Within ML-r²SCAN+rVV10, Nb2NiSe4S2 (C2/m) is found to have a transverse sound speed of 2.0 km/s.
Er4Ti3Si4C6 (Pm) was studied in ML-r2SCAN meta-GGA, where its transverse sound speed equals 3.9 km/s.
Within ML-r2SCAN meta-GGA, Ge2 Pt6 Si2 Sn2 Y3 (R-3m, #166) is found to have a transverse sound speed of 1.9 km/s.
Cu1 Ge2 Y1 (Cmcm, #63) was studied in ML-r2SCAN meta-GGA, where its transverse sound speed equals 2.4 km/s.
Within ML-r2SCAN meta-GGA, Cd1 O8 P2 Sn1 (C2/m, #12) is found to have a transverse sound speed of 3.2 km/s.
Mg2 O4 Ta1 (Cc, #9) was studied in ML-r²SCAN+rVV10, where its transverse sound speed equals 3.5 km/s.
Within ML-r2SCAN meta-GGA, Ca1 F8 Mg2 Sr1 (I-4, #82) is found to have a transverse sound speed of 2.6 km/s.
B4 O7 Pb1 (Pmn21, #31) was studied in ML-r2SCAN meta-GGA, where its transverse sound speed equals 4.7 km/s.
Within ML-r2SCAN meta-GGA, Au1 Ga3 Sr2 (Cm, #8) is found to have a transverse sound speed of 2.1 km/s.
Within ML-r2SCAN meta-GGA, Hf1 In4 W5 (P4/mmm, #123) is found to have a transverse sound speed of 2.2 km/s.
Within ML-r2SCAN meta-GGA, F6 Hg3 Na1 O8 P3 (P312, #149) is found to have a transverse sound speed of 1.5 km/s.
Co1 Cr1 P2 (Pmm2, #25) was studied in ML-r2SCAN meta-GGA, where its transverse sound speed equals 4.3 km/s.
Within ML-r2SCAN meta-GGA, Al2 C3 Sm2 (P1, #1) is found to have a transverse sound speed of 3.6 km/s.
Within ML-r2SCAN meta-GGA, H1 Pt6 Zn1 (Fm-3m, #225) is found to have a transverse sound speed of 2.0 km/s.
As2 Lu1 Na1 O7 (C2, #5) was studied in ML-r2SCAN meta-GGA, where its transverse sound speed equals 2.8 km/s.
La3PuMg6Sb7 (Im-3) was studied in ML-r2SCAN meta-GGA, where its transverse sound speed equals 2.3 km/s.
Ag3 B2 Pd1 (Pmma, #51) was studied in ML-r2SCAN meta-GGA, where its transverse sound speed equals 2.1 km/s.
Ba8Zn2Si (C2/m) was studied in ML-r2SCAN meta-GGA, where its transverse sound speed equals 1.3 km/s.
Within ML-r²SCAN+rVV10, Bi4 Cs3 K1 Se8 (Amm2, #38) is found to have a transverse sound speed of 1.7 km/s.
Ca1 Y2 Zn3 (P4/mmm, #123) was studied in ML-r2SCAN meta-GGA, where its transverse sound speed equals 2.6 km/s.
VMn2Ru (Pmm2) was studied in ML-r2SCAN meta-GGA, where its transverse sound speed equals 3.1 km/s.
Cu3Ga3Te4Se2 (C2) was studied in ML-r²SCAN+rVV10, where its transverse sound speed equals 2.2 km/s.
Within ML-r2SCAN meta-GGA, C2 Hf6 P1 S3 (C2/m, #12) is found to have a transverse sound speed of 3.2 km/s.
B2 Mn1 O6 Pb2 (C2/m, #12) was studied in ML-r²SCAN+U, where its transverse sound speed equals 1.9 km/s.